ML estimates for materials that may not exist (not calculations):

With ML-r2SCAN, we obtain for CaZrZn3 (space group Pm-3m) a wavelength (dip in reflectance) of 508 nm.